Throughout this document, values are a machine-learned model's estimates of what the named functional would produce, not calculations or measurements. Some random noise has been added.

Density functional theory with ML-predicted r2SCAN+rVV10 puts the interfacial work of separation (both surfaces relaxed, impurity retained by the one that binds it more strongly) for Ti2N(101) (anti-rutile structure) coated with Ag(111), with 6.2e14 S atoms per square centimetre at the boundary (remark: this method has passed no lab check, and failed one on pairs that react) at 1.0 J/m².
The table lists the ML-predicted HSE06 pair binding energy (energy of the isolated neutral defects minus that of the neutral pair) for the B-on-Zr substitution next to one Cu atom in an interstitial position in Hf0.5Zr0.5O2 in hafnia's polar orthorhombic form, with Hf and Zr in alternate (001) planes as 5.08 eV.
ML-predicted r2SCAN | Pd on Ge(001) with the H_i defect at the interface (remark: an idealized interface) | bulk-to-interface transfer energy (dopant energy at the best interface site minus that in the semiconductor) | about -0.46 eV
For reference, the ML-predicted HSE06 neutral binding energy (referenced to the two isolated neutral defects, positive if pairing is favoured) for a single Pt interstitial paired with N occupying one O site at nearest-neighbour distance in zircon, ZrSiO4 is 5.0 eV.
The ML-predicted HSE06 functional places the interstitial-to-cluster binding energy for one Co atom in an interstitial position attached to a vacancy decorated with one Sn on adjacent substitutional sites in Ge (remark: all defects neutral) at 3.2 eV.
For H at an interstitial site at the interface of Si(001) with an overlayer of AuCu3 (remark: an idealized interface), the dopant segregation energy at the ML-predicted r2SCAN level of theory is -0.80 eV.
Based on ML-predicted HSE06, the defect-defect binding energy for the 1NN complex of the Ba-on-Si substitution with a single S atom replacing Si in silicon (remark: all defects neutral) is estimated at 3.21 eV.
We report the ML-predicted HSE06 complex binding energy (sum of the two neutral formation energies minus that of the neutral pair) for a complex of a single Na atom replacing Ti and the As_O substitutional defect at nearest-neighbour separation in TiO2 (I41/amd) as 3.52 eV.
With exchange and correlation described by ML-predicted HSE06, the pair binding strength (energy by which the neutral pair lies below its separate neutral constituents) for one vanadium atom in an interstitial position directly beside an interstitial S atom in In2O3 is 3.1 eV.
Next is an interface between Hf2Si and Ge(001) containing In occupying one Ge site (remark: an idealized interface), where ML-predicted r2SCAN puts the interface segregation energy (lowest-energy interface site minus semiconductor bulk site) at about -1.31 eV.
The ML-predicted HSE06 number for the binding energy (energy released when two neutral defects form a neutral pair) of one Ga atom in place of a host Si atom and the Zn-on-Si substitution in adjacent positions in the SiGe lattice is 0.2 eV.
Our ML-predicted HSE06 estimate of the defect binding energy (pair and separate parts all uncharged, positive means bound) for Ba occupying one Ge site and one H atom in an interstitial position on neighbouring sites in Ge is 1.8 eV.
Question: For interstitial Au immediately neighbouring interstitial Li in hexagonal La2O3, what is the association energy (energy released on pairing, with all species neutral) in ML-predicted HSE06? Answer: about 3.8 eV.
Our ML-predicted r2SCAN+rVV10 estimate of the film-substrate work of separation (including relaxation, with the impurity remaining on the surface where it is more stable) for Ag(111) bonded to Zr-ended CaZrO3(010) (orthorhombic perovskite structure) with F at a dose of 1.2e15 cm^-2 in between (remark: this method failed a lab check: a work of adhesion's change between two substrates) is 1.55 J/m2.
This section concerns substitutional Pt on the Si site and the Pt_i defect side by side in SiC (F-43m), whose binding energy (cost of moving the two defects far apart, all species neutral) in ML-predicted HSE06 is about 2.7 eV.
The short answer is that the ML-predicted r2SCAN dopant segregation energy for a single Bi atom replacing Si sitting between the NiSi film and the SiGe(001) surface (remark: an idealized interface) is -1.3 eV.
Density functional theory with ML-predicted HSE06 puts the incremental binding energy (separate cluster and interstitial minus the combined complex, all neutral) for a single Fe interstitial added to a dopant-vacancy complex of composition As2V in Ge at 3.32 eV.
ML-predicted HSE06 predicts the pairwise binding energy for the 1NN complex of the vanadium interstitial with vanadium substituting for Zn in ZnS (F-43m) (remark: all defects neutral) to be 2.59 eV.
